| Crystal | Space group | Theory | Electron effective mass [m₀] |
|---|---|---|---|
| Na4CoAuO5 | Cmcm | ML-r²SCAN+U | 13.2 |